Note: every value here is a machine-learned estimate of the named method's result; none was calculated or measured. Some random noise has been added.

The impurity-modified work of separation that estimated r2SCAN assigns to RuAl(110) deposited over S at 11.3 atoms per nm² on NbB(111) (CrB structure) (remark: not checked against measurements) is about 1.4 J/m2.
In the estimated r2SCAN description of an extra Co atom between lattice sites at the TaIr3/Si(110) interface (remark: an idealized interface), the interfacial segregation energy (energy at the preferred interface site, taking the semiconductor interior as zero) is -1.94 eV.
With estimated HSE06, the defect-pair binding energy for Ta occupying one Ga site immediately neighbouring H on the N sublattice in wurtzite GaN (remark: all defects neutral) is 1.30 eV.
Turning to the Ta(110)/N-ended Ta2N(-12-11) (ε-Fe2N structure) interface after the addition of 1.1e15 atoms/cm² of C (remark: not checked against measurements), the estimated r2SCAN work of separation (relaxed, with the impurity staying on whichever surface gives the lower energy) amounts to about 2.8 J/m².
The estimated HSE06 defect-pair binding energy for the Ca-on-Ge substitution in the first coordination shell of the Al-on-Ge substitution in germanium (remark: all defects neutral) is about 0.88 eV.
Property: neutral-pair binding energy (positive when the pair is more stable than its separate neutral parts); system: substitutional Cd on the Si site immediately neighbouring substitutional Cl in silicon; estimated HSE06 value: 2.7 eV.
Estimated r2SCAN puts the bulk-to-interface segregation energy for a single N interstitial at the interface between Pt3Ga and Si(001) (remark: an idealized interface) at -1.6 eV.
Checked the estimated HSE06 interstitial trapping energy for the complex formed when Ni at an interstitial site joins a single S3V defect in Ge (Fd-3m) (remark: all defects neutral) and got 1.6 eV.
The estimated HSE06 data give the binding energy (cost of moving the two defects far apart, all species neutral) for an extra O atom between lattice sites with Se substituting for N as its nearest neighbour in AlN (P63mc) as about 3.0 eV.
For interstitial Ni and Si substituting for Al side by side in θ-Al2O3, we find the estimated HSE06 complex binding energy (sum of the two neutral formation energies minus that of the neutral pair) to be 0.78 eV.
Q: What is the estimated r2SCAN segregation energy (dopant energy at the best interface site minus that inside the semiconductor) for the ScNiSi/Si(001) heterointerface hosting substitutional In on the Si site (remark: an idealized interface)? A: about -1.0 eV.
